ML-r2SCAN+rVV10 predicts that Ta4NS2 (I4/mmm) has a permittivity at 633 nm (ε1) of 0.3. ML-r²SCAN gives VMoTcC (P63mc, hexagonal) a permittivity at 633 nm (ε1) of 2.8.